{"compound": "NbPd7", "space_group": "I4/mmm", "method": "ML-DFT-r2SCAN", "plasma frequency [eV]": 3.7}
{"compound": "LuB15C2N2", "space_group": "P-1", "method": "ML-DFT-r2SCAN", "mean linear thermal expansion at 300 K [ppm/K]": 3}
{"compound": "Fe2TaAl", "space_group": "Fm-3m", "method": "ML-DFT-r2SCAN", "mean electron effective mass [electron masses]": 0.8}
{"compound": "Al3Sc(111)/rock salt-type SrO(110)", "method": "ML-r²SCAN+rVV10", "remark": "this method failed a lab check", "work of separation [J/m²]": 1.5}
{"compound": "amorphous Ge70Ti15La15 oxide", "method": "an ML model of a learned potential", "density [g/cm³]": 4.0}
{"compound": "YLi2SiTe4", "space_group": "I222", "method": "ML-r²SCAN+rVV10", "static dielectric constant": 19}
{"compound": "β-Al1.5In0.5O3/β-AlIn0.25Ga0.75O3 interface, strained to β-Al0.75In0.5Ga0.75O3 (−201)", "method": "an ML model of a dielectric-dependent hybrid + spin-orbit coupling", "remark": "this method failed a lab check", "electron barrier from the first layer into the second [eV]": -0.4}
{"compound": "Cs2SnP2 (112)", "space_group": "Ibam", "method": "an ML model of the study of adsorption in HSE06 (starting from r²SCAN's structures)", "adsorption energy of O by HSE06 [eV]": 0.5}